| formula | symmetry | system | functional | remark | result |
|---|---|---|---|---|---|
| MgPuBr6 | #162 | - | ML-r²SCAN+rVV10 | - | bulk modulus K 14.9 GPa |
| GaAs/In0.375Al0.125Ga0.5As on GaAs(001) | - | - | ML-HSE06 + spin-orbit coupling | this method failed a lab check | barrier height for electrons going from GaAs to In0.375Al0.125Ga0.5As -0.18 eV |
| Pb (111) on Y2SiO5 (001) | - | - | ML-r²SCAN+rVV10 with HSE06 band edges | - | electron barrier height 3.17 eV |
| Mg3CTe | Pm-3m | (221) surface, from the bulk band edges | ML-r2SCAN | - | IP 4.39 eV |
| Hf3N | R-3m | (10-17) surface | ML-r2SCAN | - | specific surface energy 2.01 J m-2 |
| SrCa4P8 | #12 | Se-on-P substitution (SeP) | ML-DD-RSH-CAM | further charges may be stable | (1+/0) CTL above the VBM 1.46 eV |
| amorphous SiLuOxNy (Si:Lu = 63:37, O:N = 53:47) | - | - | ML-r2SCAN | a learned potential made the glass | static dielectric constant 10.7 |
| C6H12N2O3 | #2 | - | ML-r2SCAN | without LO-TO splitting | top zone-centre optical mode 3339 cm⁻¹ |
| laurionite-type barium hydroxide iodide | - | N-on-O substitution (NO), in the growth that favours it most | ML-r²SCAN+rVV10 with HSE06 band edges | further charges may be stable | defect formation energy at mid-gap 3.32 eV |
| InSiF4 | #131 | - | ML-r2SCAN | - | predicted bandgap 3.28 eV |
| (111) germanium monotelluride surface | #225 | from the bulk band edges | ML-r²SCAN+rVV10 | - | IP 4.31 eV |
| (001) Hg5Al2Te8 surface | #119 | from the bulk band edges | ML-HSE06 | - | IP 5.22 eV |